Surrogate-model predictions

{"compound": "ZrSe3 (001) deposited on MoO3 (100)", "method": "ML-estimated r2SCAN+rVV10", "work of separation [J/m²]": 0.24}
{"compound": "NiGe (001) deposited on YbIn (100)", "method": "ML-estimated r2SCAN+rVV10", "work of separation [J/m²]": 2.32}
{"compound": "Na (100) deposited on RuB2 (001)", "method": "ML-estimated r2SCAN+rVV10", "work of separation [J/m²]": 1.65}
{"compound": "rhombohedral CuAlO2 (01-12) deposited on InGaN2 (100) [wurtzite (11-20)]", "method": "ML-estimated r2SCAN+rVV10", "work of separation [J/m²]": 1.39}
{"compound": "Cd (0001) on La-terminated X1 oxyorthosilicate-type La2SiO5 (010)", "method": "ML-estimated r2SCAN+rVV10", "remark": "this method failed a lab check: a work of adhesion's change between two substrates", "work of separation [J/m²]": 0.59}
{"compound": "RuAl(110) on ZnF2(100) (rutile structure)", "method": "ML-estimated r2SCAN+rVV10", "remark": "this method has passed no lab check, and failed one on pairs that react", "work of separation [J/m²]": 0.94}
{"compound": "Pm-3m LuPd(110) on Im-3 IrAs3(110)", "method": "ML-estimated r2SCAN+rVV10", "remark": "this method failed a lab check: work of separation", "work of separation [J/m²]": 2.56}
{"compound": "Sr (111) on fluorite-type CaF2 (111)", "method": "ML-estimated r2SCAN+rVV10", "remark": "this method failed a lab check: a work of adhesion's change between two substrates", "work of separation [J/m²]": 0.34}
{"compound": "P42/mnm Ti2N(110) on P-62m NaO(0001)", "method": "ML-estimated r2SCAN+rVV10", "remark": "this method failed a lab check: work of separation", "work of separation [J/m²]": 2.49}
{"compound": "t-ZrO2 (101) deposited on Rh2S3 (100)", "method": "ML-estimated r2SCAN+rVV10", "work of separation [J/m²]": 0.74}
{"compound": "Fe (110) on MnP-type PtSi (210)", "method": "ML-estimated r2SCAN+rVV10", "remark": "this method has passed no lab check, and failed one on pairs that react", "work of separation [J/m²]": 3.08}
{"compound": "TiH2 (101) deposited on Pd3B (001)", "method": "ML-estimated r2SCAN+rVV10", "work of separation [J/m²]": 2.5}
{"compound": "P6/mmm TiB2(10-12) on Pm-3m Ti3InN(110)", "method": "ML-estimated r2SCAN+rVV10", "work of separation [J/m²]": 4.62}
{"compound": "La4Ti3O12 (10-14) deposited on CaZrO3 (010)", "method": "ML-estimated r2SCAN+rVV10", "work of separation [J/m²]": 1.62}
{"compound": "Tl (0001) on Sr-terminated orthorhombic perovskite-type SrZrO3 (010)", "method": "ML-estimated r2SCAN+rVV10", "remark": "this method failed a lab check: a work of adhesion's change between two substrates", "work of separation [J/m²]": 0.6}
{"compound": "V (110) deposited on IrAs3 (100)", "method": "ML-estimated r2SCAN+rVV10", "remark": "this method failed a lab check: work of separation", "work of separation [J/m²]": 3.74}
{"compound": "Zr5Te4 (110) deposited on RbLuS2 (10-11)", "method": "ML-estimated r2SCAN+rVV10", "remark": "this method failed a lab check: work of separation", "work of separation [J/m²]": 0.97}
{"compound": "Ta4AlC3 (0001) deposited on Co2FeGa (100)", "method": "ML-estimated r2SCAN+rVV10", "work of separation [J/m²]": 5.03}
{"compound": "Im-3m Cr(110) on Fm-3m Al(111)", "method": "ML-estimated r2SCAN+rVV10", "work of separation [J/m²]": 3.8}
{"compound": "I4/mmm TiAl3(101) on Im-3m Li(111)", "method": "ML-estimated r2SCAN+rVV10", "work of separation [J/m²]": 2.09}
{"compound": "Pr2O2Te (103) deposited on BiCuS2 (001)", "method": "ML-estimated r2SCAN+rVV10", "work of separation [J/m²]": 0.79}
{"compound": "Nb (110) deposited on CaCl2 (110)", "method": "ML-estimated r2SCAN+rVV10", "remark": "this method failed a lab check: work of separation", "work of separation [J/m²]": 0.68}
{"compound": "P63/mmc Hf2S(0001) on P4/mmm CoPt(101)", "method": "ML-estimated r2SCAN+rVV10", "work of separation [J/m²]": 4.62}
{"compound": "Ti3Se4 (10-10) deposited on Cs2PtCl6 (110)", "method": "ML-estimated r2SCAN+rVV10", "remark": "this method failed a lab check: work of separation", "work of separation [J/m²]": 1.17}
{"compound": "FePt (101) deposited on NbSi2 (10-10)", "method": "ML-estimated r2SCAN+rVV10", "work of separation [J/m²]": 3.63}
{"compound": "Pb (100) deposited on SrN2O6 (100)", "method": "ML-estimated r2SCAN+rVV10", "remark": "this method failed a lab check: work of separation", "work of separation [J/m²]": 0.3}
{"compound": "Ga (010) on rock salt-type NbC (001)", "method": "ML-estimated r2SCAN+rVV10", "remark": "this method has passed no lab check, and failed one on pairs that react", "work of separation [J/m²]": 1.57}
{"compound": "Hf5Si3 (10-10) deposited on Mg (0001)", "method": "ML-estimated r2SCAN+rVV10", "work of separation [J/m²]": 2.41}
{"compound": "LaRhO3 (100) deposited on Cu3VSe4 (110)", "method": "ML-estimated r2SCAN+rVV10", "work of separation [J/m²]": 1.22}
{"compound": "TiSi (001) deposited on CaMg2As2 (0001)", "method": "ML-estimated r2SCAN+rVV10", "remark": "this method failed a lab check: work of separation", "work of separation [J/m²]": 1.26}
{"compound": "Pm-3m HfIr3(111) on Pmmn RuB2(100)", "method": "ML-estimated r2SCAN+rVV10", "work of separation [J/m²]": 4.75}
{"compound": "Ca (001) on Co2Si-type Ni2Si (100)", "method": "ML-estimated r2SCAN+rVV10", "remark": "this method has passed no lab check, and failed one on pairs that react", "work of separation [J/m²]": 2.48}